Surrogate-model predictions

At the estimated HSE06 level, a complex of N substituting for O and Li substituting for Ge at nearest-neighbour separation in α-quartz GeO2 [P3121] shows a binding energy (positive if they attract) (Fermi level at the host's own trapped hole's level) of 4.37 eV. At the estimated HSE06 level, a nearest-neighbor pair of a Re atom occupying an Al site and a C_Al substitution in wurtzite AlN [P63mc] (remark: shallow levels aren't counted) shows a transition level for +2/+1 relative to the VBM of 2.74 eV. At the ML-HSE06 level, substitutional F on the O sublattice next to substitutional Zr on the Ga sublattice in beta-Ga2O3 [C2/m] shows a E_B (neutral) of -0.62 eV. At the estimated HSE06 level, the Si-on-O substitution adjacent to one Li atom in place of a host Be atom in wurtzite BeO [P63mc] shows a stabilization energy of the pair in Li_Be(-1) + Si_O(+1) → Li_Be–Si_O(0) of 1.56 eV. According to ML-predicted HSE06 hybrid DFT, P on Si's site next to interstitial vanadium (V, which isn't a vacancy) in diamond cubic Si [Fd-3m] has a binding energy (positive if they attract) (Fermi level at the conduction band's bottom) of 0.51 eV. According to ML-estimated HSE06, the Ti-on-Y substitution and Ti at a site normally held by Y on neighbouring sites in bixbyite Y2O3 has a binding energy, neutral complex from neutral partners of 0.4 eV. At the ML-HSE06 level, substitutional F on the O site with one Cu atom in an interstitial position as its nearest neighbour in monoclinic HfO2 shows an energy gain upon F_O(+1) + Cu_i(+1) → F_O–Cu_i(+2) of -0.09 eV. At the surrogate HSE06 level, a Ti atom occupying a La site next to an extra, interstitial N atom in rhombohedral LaAlO3 (remark: shallow levels aren't counted) shows a ε(-1/-2) − E_V of 4.83 eV. At the ML-HSE06 level, the nearest-neighbour pair of the Ti-on-Zn substitution and a single Sr atom replacing Zn in wurtzite ZnO shows a binding energy associated with Sr_Zn(0) + Ti_Zn(+2) → Sr_Zn–Ti_Zn(+2) of 0.17 eV. According to ML-HSE06, substitutional Be on the Ti site in the first coordination shell of the Al-on-Ti substitution in anatase (TiO2) (remark: shallow levels aren't counted) has a -1/-3 thermodynamic level below the CBM of 2.17 eV. According to estimated r2SCAN, Hf migration by the interstitial mechanism in SiC [P63mc] (4H, charge +2) has a migration enthalpy of 2.1 eV. At the ML-estimated HSE06 level, B occupying one In site and one Si atom in place of a host In atom side by side in zinc-blende InP shows a Fermi-level-dependent binding energy at mid-gap of -0.09 eV. At the ML-r2SCAN level, mobile interstitial Bi carrying total charge +1 in fluorite CaF2 shows a migration barrier of 1.3 eV. According to surrogate HSE06, Al occupying one Ti site as a nearest neighbour of the Be_Sr substitutional defect in tetragonal SrTiO3 (remark: shallow levels aren't counted) has a +2/+1 charge-state transition energy above the VBM of 0.42 eV. At the ML-estimated HSE06 level, substitutional Nb on the Zn sublattice paired with Ti substituting for In in crystalline InGaZnO4, with Ga and Zn ordered in rows (remark: shallow levels aren't counted) shows a thermodynamic +3/+2 level above the valence band of 2.34 eV. At the ML-r2SCAN level, Mn(Al) diffusing via V(Al) [-3] in Al2O3 [C2/m] (θ-phase) shows a kinetic barrier to long-range diffusion of 2.48 eV.